compound	space group	system	theory	remark	result
orthorhombic Ca2PO3N	Pnma	V_{O}^×, O-rich conditions	ML-r2SCAN meta-GGA	-	formation energy 5.20 eV
cubic InP (110) with an A15 Nb3Au (100) overlayer	-	-	ML-r2SCAN+rVV10 with HSE06 band edges	this method failed a lab check	electron Schottky barrier 0.41 eV